Machine-learning estimates, not calculations

- Fd-3m Si(110) on a P-3m1 Mg3Nb6O11(0001) substrate: surrogate r2SCAN+rVV10 work of separation 1.34 J/m²
- Fm-3m ZrC(100) on R-3m KPrS2(10-14): surrogate r2SCAN+rVV10 (remark: this method failed a lab check: work of separation) work of separation 0.63 J/m²
- Na(110) coating on corundum-structured Ga2O3(0001): surrogate r2SCAN+rVV10 (remark: this method failed a lab check: a work of adhesion's change between two substrates) work of separation 1.5 J/m²
- Pbam PbZrO3(011) on P42/mnm MnF2(101): surrogate r2SCAN+rVV10 work of separation 0.87 J/m²
- Cmcm Pd3S(001) on a P6_322 Ni3N(10-11) substrate: surrogate r2SCAN+rVV10 work of separation 3.16 J/m²
- Ia-3 Ho2O3(110) on a Pnma ScAlO3(001) substrate: surrogate r2SCAN+rVV10 work of separation 2 J/m²
- Pm-3m CsPbF3(100) on an I4/mmm Na2HgO2(001) substrate: surrogate r2SCAN+rVV10 work of separation 0.47 J/m²
- P4/nmm LaCuOS(001) on a F-43m YNiBi(100) substrate: surrogate r2SCAN+rVV10 work of separation 1.71 J/m²
- Ce(001) on Ta-ended TaN(0001) (ε-TaN structure): surrogate r2SCAN+rVV10 (remark: this method has passed no lab check, and failed one on pairs that react) work of separation 4.1 J/m²
- Ir(111) coating on SrSnO3(001): surrogate r2SCAN+rVV10 (remark: this method failed a lab check: a work of adhesion's change between two substrates) work of separation 1.86 J/m²
- Pmmn Cu3Ge(001) on an Immm Ti3B4(001) substrate: surrogate r2SCAN+rVV10 work of separation 3.22 J/m²
- Pm-3n W(110) on a Pnnm FeAs2(010) substrate: surrogate r2SCAN+rVV10 (remark: this method failed a lab check: work of separation) work of separation 3.66 J/m²
- I4_1/amd YSi2(001) on a P6_3/mmc Co(10-10) substrate: surrogate r2SCAN+rVV10 work of separation 3.67 J/m²
- P63/mmc Re(0001) on Cmc21 Si2N2O(100): surrogate r2SCAN+rVV10 (remark: this method failed a lab check: work of separation) work of separation 3.03 J/m²
- Pm-3m CoAl(100) on a P-6m2 InSe(0001) substrate: surrogate r2SCAN+rVV10 (remark: this method failed a lab check: work of separation) work of separation 2.08 J/m²
- Im-3m V(110) on Fm-3m CaO(100): surrogate r2SCAN+rVV10 (remark: this method failed a lab check: work of separation) work of separation 1.43 J/m²
- R-3m As(0001) on a F-43m BAs(110) substrate: surrogate r2SCAN+rVV10 (remark: this method failed a lab check: work of separation) work of separation 0.4 J/m²
- P2_1/c HfO2(10-1) on a P4/ncc Sr3SiO5(100) substrate: surrogate r2SCAN+rVV10 work of separation 1.98 J/m²
- P2_12_12 Pd7Se4(100) on a P-6m2 WC(10-11) substrate: surrogate r2SCAN+rVV10 work of separation 3.12 J/m²
- Pmmn TaNi3(010) on a C2/m TiO(001) substrate: surrogate r2SCAN+rVV10 work of separation 3.66 J/m²
- Pmmn Cu3Sn(001) on an I4/mmm MoSi2(101) substrate: surrogate r2SCAN+rVV10 work of separation 2.59 J/m²
- P4/mbm V3B2(110) on a Fd-3m LaMg2(111) substrate: surrogate r2SCAN+rVV10 work of separation 3.17 J/m²
- Fddd TiSi2(111) on R-3 CaPdF6(01-12): surrogate r2SCAN+rVV10 (remark: this method failed a lab check: work of separation) work of separation 2.8 J/m²
- Fm-3m LaH2(111) on a Fm-3m Mg2Ge(111) substrate: surrogate r2SCAN+rVV10 (remark: this method failed a lab check: work of separation) work of separation 0.93 J/m²
- P6_3/mcm Y5Ge3(0001) on a P6/mmm TaB2(10-11) substrate: surrogate r2SCAN+rVV10 work of separation 2.47 J/m²
- Pcca BiGaO3(100) on a P2_13 FeSi(100) substrate: surrogate r2SCAN+rVV10 work of separation 1.84 J/m²
- Pnma Cr3C2(100) on Fm-3m Co2FeAl(110): surrogate r2SCAN+rVV10 work of separation 4.44 J/m²
- Pm-3m TmAu(100) on I41/amd Mo2N(101): surrogate r2SCAN+rVV10 work of separation 3.61 J/m²
- Immm Ti3B4(001) on I4/mmm Bi2O2Te(112): surrogate r2SCAN+rVV10 (remark: this method failed a lab check: work of separation) work of separation 2.7 J/m²
- R-3m CdCN2(01-12) on a P4_2/n Ag4SiO4(111) substrate: surrogate r2SCAN+rVV10 work of separation 0.85 J/m²
- Pm-3m HfIr3(111) on P4/mmm FePt(101): surrogate r2SCAN+rVV10 work of separation 4.87 J/m²
- P3_121 Te(10-10) on an I-42m Cu2CdSiTe4(110) substrate: surrogate r2SCAN+rVV10 work of separation 0.39 J/m²